# Machine-learning estimates for possibly hypothetical materials (not simulated directly)

ML-DFT-r2SCAN predicts that hexagonal O7 Sb1 Y1 Zn4 (P6₃/mmc) has a mean linear CTE at 300 K of 4 ppm/K.
ML-r2SCAN, quasi-harmonic to first order predicts that monoclinic Ag6 Ba4 H3 O14 V3 (P2₁) has a mean linear thermal expansion coefficient at 300 K from r2SCAN of 14 ppm/K.
ML-r2SCAN, quasi-harmonic to first order predicts that monoclinic Ga10 O20 Sr3 Ti1 (C2/m) has a mean linear thermal expansion coefficient at 300 K from r2SCAN of 7 ppm/K.
ML-DFT-r2SCAN gives C13H15NO6 (P-1) a mean linear CTE at 300 K of 21 ppm/K.
ML-DFT-r2SCAN predicts that rhombohedral B2 Ti2 Zr1 (R3̄m) has a mean linear CTE at 300 K of 6 ppm/K.
ML-r2SCAN, quasi-harmonic to first order gives MAX-phase V₂GaC a mean linear thermal expansion coefficient at 300 K from r2SCAN of 8 ppm/K.
ML-r2SCAN, quasi-harmonic to first order gives tetragonal Au1 C1 Cr1 Sc2 (P4/mmm) a mean linear thermal expansion coefficient at 300 K from r2SCAN of 8 ppm/K.
ML-r2SCAN, quasi-harmonic to first order gives rhombohedral Bi1 O8 Rb1 S2 (R3̄) a mean linear thermal expansion coefficient at 300 K from r2SCAN of 19 ppm/K.
ML-DFT-r2SCAN predicts that rhombohedral Ba4 O12 Re1 Sc1 W1 (R3m) has a mean linear CTE at 300 K of 11 ppm/K.
ML-DFT-r2SCAN gives monoclinic O8 V5 (C2/m) a mean linear CTE at 300 K of 6 ppm/K.
ML-r2SCAN, quasi-harmonic to first order predicts that tetragonal Ge1 Sc1 V1 (P4/mbm) has a mean linear thermal expansion coefficient at 300 K from r2SCAN of 10 ppm/K.
ML-r2SCAN, quasi-harmonic to first order predicts that rhombohedral Ga2 In2 N5 V4 Zr4 (R3) has a mean linear thermal expansion coefficient at 300 K from r2SCAN of 9 ppm/K.
ML-r2SCAN+rVV10, quasi-harmonic to first order gives RbK2Na9Ge4 (P4/mmm) a mean linear thermal expansion coefficient at 300 K from r2SCAN of 37 ppm/K.
ML-DFT-r2SCAN gives monoclinic La2 O4 Y1 (C2/c) a mean linear CTE at 300 K of 9 ppm/K.
ML-r2SCAN, quasi-harmonic to first order predicts that cubic Ca1 Mg4 O5 (Fm3̄m) has a mean linear thermal expansion coefficient at 300 K from r2SCAN of 12 ppm/K.
ML-r2SCAN+rVV10, quasi-harmonic to first order gives monoclinic Al1 Cu1 Se1 Te1 (Cc) a mean linear thermal expansion coefficient at 300 K from r2SCAN of 8 ppm/K.
ML-r2SCAN, quasi-harmonic to first order predicts that rhombohedral N2 Sm1 Th1 (R3̄m) has a mean linear thermal expansion coefficient at 300 K from r2SCAN of 7 ppm/K.
ML-r2SCAN, quasi-harmonic to first order gives hexagonal I1 Na1 Sr1 (P6̄2m) a mean linear thermal expansion coefficient at 300 K from r2SCAN of 29 ppm/K.
ML-r2SCAN, quasi-harmonic to first order predicts that monoclinic Ru2 Si2 Sm1 (P2₁/m) has a mean linear thermal expansion coefficient at 300 K from r2SCAN of 7 ppm/K.
ML-DFT-r2SCAN predicts that cubic Fe5 Si3 (Im3̄m) has a mean linear CTE at 300 K of 9 ppm/K.
ML-r2SCAN+rVV10 predicts that triclinic Ru1 Se2 Sn1 Zr1 (P1̄) has a mean linear CTE at 300 K of 9 ppm/K.
ML-DFT-r2SCAN predicts that orthorhombic Cu1 Rb1 S3 Zr1 (Cmcm) has a mean linear CTE at 300 K of 20 ppm/K.
ML-DFT-r2SCAN predicts that hexagonal V2 Zn15 (P6̄2m) has a mean linear CTE at 300 K of 20 ppm/K.
ML-DFT-r2SCAN gives cubic Ni3 Pd1 (Pm3̄m) a mean linear CTE at 300 K of 13 ppm/K.
ML-r2SCAN, quasi-harmonic to first order gives orthorhombic Ba1 Ca1 O6 Sn1 Zr1 (Cmc2₁) a mean linear thermal expansion coefficient at 300 K from r2SCAN of 8 ppm/K.
ML-DFT-r2SCAN gives tetragonal C1 Te2 Y3 (I4) a mean linear CTE at 300 K of 11 ppm/K.
ML-r2SCAN, quasi-harmonic to first order gives orthorhombic Ca1 Hf3 N1 (Cmcm) a mean linear thermal expansion coefficient at 300 K from r2SCAN of 8 ppm/K.
ML-r2SCAN, quasi-harmonic to first order predicts that orthorhombic Mn2 Si6 W3 Y4 (Fddd) has a mean linear thermal expansion coefficient at 300 K from r2SCAN of 8 ppm/K.
ML-DFT-r2SCAN gives LaInGe2 (P4/mmm) a mean linear CTE at 300 K of 19 ppm/K.
ML-r2SCAN+rVV10, quasi-harmonic to first order gives monoclinic Nb21 Se22 Sn2 Te12 (Pm) a mean linear thermal expansion coefficient at 300 K from r2SCAN of 10 ppm/K.
ML-DFT-r2SCAN gives cubic calcium gallate (Fd3̄m) a mean linear CTE at 300 K of 8 ppm/K.
ML-r2SCAN+rVV10 predicts that triclinic Mo3 S8 W1 (P1) has a mean linear CTE at 300 K of 7 ppm/K.